beryllium (0001) on top of W5Si3-type pentamolybdenum trisilicide (101)
functional: ML-r2SCAN+rVV10
remark: this method failed a lab check
work of separation (WoS): 3.51 J m-2

AlTa3(PO4)6 [P2/c]
functional: ML-r²SCAN
electron effective mass: 5.3 m0